{"compound": "Y3GeS2(011) surface", "space_group": "Immm", "method": "ML-r²SCAN+rVV10", "work function φ [eV]": 2.53}
{"compound": "GdHCl2(11-1) surface", "space_group": "P2_1/m", "method": "ML-r²SCAN+rVV10", "ionization potential (IP) [eV]": 7.21}
{"compound": "La24.8Si13.9O54N7.4 glass", "method": "an ML model of a learned potential", "volumetric mass density [g/cc]": 5.23}
{"compound": "Mn3IrCu2(111) surface", "space_group": "C2/m", "method": "ML-r2SCAN", "work function φ [eV]": 4.23}
{"compound": "K2NiF4-type Ba2ZrS4(001)/monoclinic CuNbO3(110) junction", "method": "ML-r²SCAN+rVV10 with HSE06 band edges", "barrier height for holes going from Ba2ZrS4 to CuNbO3 [eV]": 0.04}
{"compound": "Si–GaAsSb (12.5% Sb) heterointerface (substrate: Ge0.875Sn0.125(001))", "method": "ML-HSE06 with spin–orbit coupling", "remark": "this method failed a lab check", "barrier height for holes going from Si to GaAs0.875Sb0.125 [eV]": -0.14}
{"compound": "Co(10-10)/1L-PdSe2", "method": "ML-r²SCAN+rVV10 with HSE06 band edges", "remark": "this method failed a lab check", "Schottky barrier height for electrons [eV]": 1.11}
{"compound": "Ba3Zn8", "space_group": "Immm", "system": "Zn and Ba on each other's sites, charge: 0", "method": "ML-r2SCAN", "energy cost of swapping two nearby atoms [eV]": 2.20}
{"compound": "Zr6AuBi(111) surface", "space_group": "Pm-3", "method": "ML-r2SCAN", "work function φ [eV]": 3.39}
{"compound": "NdBi3O6", "space_group": "R3", "method": "ML-r²SCANh", "static k value": 35.0}
{"compound": "Na5TlF8", "space_group": "I-4", "method": "ML-DD-RSH-CAM with spin-orbit coupling", "predicted energy band gap [eV]": 8.86}
{"compound": "BiAl0.5Sc0.5O3–SrSnO3 heterointerface (substrate: AgNbO3(001))", "method": "an ML model of a dielectric-dependent hybrid with spin–orbit coupling", "remark": "this method failed a lab check", "barrier height for electrons going from BiAl0.5Sc0.5O3 to SrSnO3 [eV]": -0.15}
{"compound": "Re(0001)/1L-BiOCl", "method": "ML-r²SCAN+rVV10", "work per unit area to rigidly separate the interface [J m⁻²]": 0.53}
{"compound": "Ca0.5Pb0.5SnO3–YAl0.75Sc0.25O3 heterointerface (substrate: BiAl0.75Ga0.25O3(001))", "method": "an ML model of a dielectric-dependent hybrid with spin–orbit coupling", "remark": "this method failed a lab check", "barrier height for holes going from Ca0.5Pb0.5SnO3 to YAl0.75Sc0.25O3 [eV]": 1.15}
{"compound": "La3Co", "space_group": "I-4", "system": "(110) surface", "method": "ML-r2SCAN", "r2SCAN-calculated hydrogen adsorption energy ΔE_H [eV]": -0.91}
{"compound": "Ta13.9Al11.5Hf6.8Li1.7O66.2 glass", "method": "ML-r2SCAN", "remark": "a learned potential made the glass", "ε_s": 14.4}
{"compound": "Si36.6Ca4.1O23.8N35.6 glass", "method": "ML-r²SCAN with HSE06's shift", "remark": "a learned potential made the glass; this method failed a lab check", "predicted Tauc gap [eV]": 4.96}
{"compound": "Ru(0001) deposited on Mg-terminated MgB2(0001)", "method": "ML-r²SCAN+rVV10", "remark": "this method failed a lab check", "work of separation (WoS) [J m⁻²]": 3.73}
{"compound": "Cs3Zn3As2PO12", "space_group": "P2_1/c", "method": "ML-HSE06", "optical dielectric constant": 2.62}
{"compound": "Cu(001) deposited on Na2O(110)", "method": "ML-r²SCAN+rVV10", "remark": "this method failed a lab check", "work of separation (WoS) [J m⁻²]": 1.14}
{"compound": "CaNi4Ge2", "space_group": "I4/mcm", "method": "ML-r2SCAN", "ΔE_f [eV atom⁻¹]": -0.39}
{"compound": "Ba5ZnN4", "space_group": "Pmmn", "method": "ML-HSE06", "optical dielectric constant": 6.27}
{"compound": "Nb3Ag deposited on a-HfO2", "method": "ML-r2SCAN", "remark": "a learned potential made the glass", "unrelaxed W_ad [J m⁻²]": 1.60}
{"compound": "Na6(PO4)2·H2O", "space_group": "C2/c", "method": "ML-r2SCAN", "CBM effective mass [m₀]": 0.51}